Machine-learning estimates, not calculations

4H-SiC, vacancy-mediated Sn_Si (V_Si partner) in the -1 charge state / estimated r2SCAN / migration energy 3.75 eV